Estimated by a model fitted to DFT

| Formula | Method | Remark | Work of separation [J/m²] |
|---|---|---|---|
| C2/m TaSb2(001) on P63/mmc Be(10-10) | surrogate r2SCAN+rVV10 | - | 2.93 |
| cubic YN(100) with an orthorhombic V₂C(110) overlayer | surrogate r2SCAN+rVV10 | this method failed a lab check: work of separation | 2.35 |